Estimates for ideal, clean interfaces

- bcc V(100) deposited on bcc Na(110): ML-estimated r2SCAN+rVV10 interfacial work of separation 1.01 J m⁻²
- TiN(001)/rock salt-structured VN(001) stack: ML-estimated r2SCAN+rVV10 (remark: this method has passed no lab check, and failed one on pairs that react) interfacial work of separation 1.34 J m⁻²
- hcp Os(10-10) deposited on orthorhombic In4Se3(010): ML-estimated r2SCAN+rVV10 (remark: this method failed a lab check: work of separation) interfacial work of separation 1.62 J m⁻²
- orthorhombic ZrGe2(010) deposited on rutile RuO2(100): ML-estimated r2SCAN+rVV10 interfacial work of separation 3.92 J m⁻²
- rhombohedral LiPb(11-20) deposited on wolframite InNbO4(010): ML-estimated r2SCAN+rVV10 (remark: this method failed a lab check: work of separation) interfacial work of separation 1.2 J m⁻²
- Ce(001)/CrB-structured TaB(111) stack: ML-estimated r2SCAN+rVV10 (remark: this method has passed no lab check, and failed one on pairs that react) interfacial work of separation 3.45 J m⁻²
- Pnna BiNbO4(010) on Fm-3m Na2Te(111): ML-estimated r2SCAN+rVV10 interfacial work of separation 0.82 J m⁻²
- B2 YAg(100) deposited on cubic YZn(100): ML-estimated r2SCAN+rVV10 interfacial work of separation 3.14 J m⁻²